Surrogate-model predictions

* TmIn3 (110) (Pm-3m)/LiO (11-20) (P6_3/mmc): surrogate r²SCAN+rVV10 (remark: this method failed a lab check: work of separation) interfacial work of separation 3.23 J/m2
* Hf (10-10) (P6_3/mmc)/InF3 (10-14) (R-3c): surrogate r²SCAN+rVV10 (remark: this method failed a lab check: work of separation) interfacial work of separation 4.01 J/m2
* P-3m1 ZrTe2(0001) on Cmcm Pd3Te2(021): surrogate r²SCAN+rVV10 interfacial work of separation 0.72 J/m2
* LaSn3 (110) (Pm-3m)/BaSe (100) (Fm-3m): surrogate r²SCAN+rVV10 (remark: this method failed a lab check: work of separation) interfacial work of separation 0.67 J/m2